Rough figures, taken from calculations and perturbed at random

approximate HSE06 run on α-quartz GeO₂ (space group P3₁21, #152), hydrogen interstitial complexed with fluorine substituting for oxygen finished: association energy for F(O)[-] + Hᵢ[+] ⇌ (F(O)–Hᵢ)[0] (energy cost of separating the pair) = 1.31 eV
approximate HSE06 run on OZn, hydrogen interstitial complexed with magnesium substituting for zinc finished: association energy for Fermi energy at the valence band edge (energy cost of separating the pair) = -0.01 eV
approximate HSE06 run on zinc-blende GaAs (space group F-43m), C on As's site next to a vacancy of Ga (remark: C_As–v_Ga can rearrange into a lower defect; v_Ga can rearrange into a lower defect) finished: association energy for C(As)[-] + V(Ga)[0] ⇌ (C(As)–V(Ga))[-] (energy cost of separating the pair) = 0.3 eV
approximate HSE06 run on monoclinic HfO₂, carbon substituting for oxygen complexed with barium substituting for hafnium (remark: the host may rearrange around Ba_Hf–C_O(+4); Ba_Hf–C_O(+4) may not be converged; the host may rearrange around C_O(+6); C_O(+6) may not be converged) finished: association energy for Ba(Hf)[2-] + C(O)[6+] ⇌ (Ba(Hf)–C(O))[4+] (energy cost of separating the pair) = 4.39 eV
approximate HSE06 run on wurtzite GaN (space group P63mc), Ge on Ga's site next to Si on Ga's site finished: association energy for Ge(Ga)[+] + Si(Ga)[+] ⇌ (Ge(Ga)–Si(Ga))[2+] (energy cost of separating the pair) = -0.7 eV
approximate HSE06 run on 4H-CSi (space group P6₃mc, #186), nitrogen substituting for carbon complexed with aluminum substituting for silicon finished: association energy for Fermi energy at the valence band edge (energy cost of separating the pair) = 0.44 eV
approximate HSE06 run on cubic In₂O₃, hydrogen interstitial complexed with the hydrogen interstitial finished: association energy for neutral defects (energy cost of separating the pair) = -0.32 eV
approximate HSE06 run on alpha-Al₂O₃ (space group R-3c, #167), interstitial oxygen complexed with lanthanum substituting for aluminum finished: association energy for neutral defects (energy cost of separating the pair) = 1.31 eV